According to ML-r2SCAN meta-GGA, the (010) surface of Pb3Fe2Mn2O12 in Cc has an IP of 5.88 eV.